Surrogate-model predictions

When a pair made of iron replacing hafnium and scandium replacing hafnium (Fe_Hf–Sc_Hf) in monoclinic hafnium(IV) oxide is calculated with ML-estimated DFT-HSE06 (remark: shallow levels aren't counted), the (0/1-) level relative to the valence band maximum is 0.98 eV.
When C on Si's site next to interstitial Cu in 4H-SiC (P63mc) is calculated with ML-estimated DFT-HSE06 (remark: shallow levels aren't counted), the (1+/0) level relative to the valence band maximum is 1.96 eV.